Properties predicted by machine learning for possibly hypothetical materials (not first-principles results).

crystal, symmetry, method, formation energy [eV atom⁻¹]
C8H20AuClN4Te2, C2, ML-r2SCAN+rVV10, -0.15
In9Mg36Nb3NdSr3, "Imma, no. 74", ML-r2SCAN, -0.12
AgCs3Te2, "R-3c, no. 167", ML-r2SCAN+rVV10, -0.97
Sr2Sb2O7, Fd-3m, ML-r2SCAN+rVV10, -2.28
CaRhAs2, Pnma, ML-r2SCAN, -0.88
GaVZn, "P4/nmm, no. 129", ML-r2SCAN, -0.14
Rb4PdScO12, P4/mmm, ML-r2SCAN+rVV10, -1.16
GaPd9Ta2, "P4/mmm, no. 123", ML-r2SCAN, -0.44
O12SrV7, "R3, no. 146", ML-r2SCAN+U, -2.64
Co3O9ReSi2, "Pm, no. 6", ML-r2SCAN, -1.93
Y3TcB2, P63/mmc, ML-r2SCAN, -0.24
CHfSnTa2, "P4/mmm, no. 123", ML-r2SCAN, -0.32
Li2TlCa4InO8, I4mm, ML-r2SCAN+rVV10, -2.45
Hf2O5Pd3Y10, "Pm, no. 6", ML-r2SCAN, -1.83
Be4Sc5In3S16, R-3m, ML-r2SCAN+rVV10, -1.49
Ca3In8MgO16, "Pm, no. 6", ML-r2SCAN, -2.22
LiMn2Pt5, "Cmmm, no. 65", ML-r2SCAN, -0.61
PdPt8, "I4/mmm, no. 139", ML-r2SCAN, -0.01
ordered La3Al0.5Ga0.5Se6, "P-1, no. 2", ML-HSE06, -1.93
Cl12F4RaSr, "C2/m, no. 12", ML-r2SCAN+rVV10, -1.49
OSrTeZn, "P63mc, no. 186", ML-r2SCAN+rVV10, -1.85
BrIn4O5Tl, "Pmn21, no. 31", ML-r2SCAN+rVV10, -1.48
MgN4Sc3, "P-1, no. 2", ML-r2SCAN, -1.75
O12Tm4Zr3, "P-1, no. 2", ML-r2SCAN, -3.88